Rough figures, taken from calculations and perturbed at random

| compound | symmetry | system | theory | remark | result |
|---|---|---|---|---|---|
| polar orthorhombic HfO2 | - | O vacancy beside substitutional N on the O sublattice | approximate HSE06 | N_O–v_O(+6) may not be converged; a level of N_O–v_O may be missing | binding energy of the pair in charge state +6 -0.45 eV |
| w-AlN | - | Li_Al substitution paired with a Zn_Al substitution | approximate HSE06 | - | binding energy with pair and constituents neutral 0.36 eV |
| corundum (Al2O3) | - | complex of Cl on the O site and a H atom at an interstitial site | approximate HSE06 | - | binding energy associated with Cl_O(+1) + H_i(+1) → Cl_O–H_i(+2) 0.38 eV |
| diamond cubic Si | Fd-3m | nearest-neighbor pair of a fluorine atom at an interstitial site and an Al_Si substitution | approximate HSE06 | - | binding energy (positive if they attract) (Fermi level at the conduction band's bottom) 0.53 eV |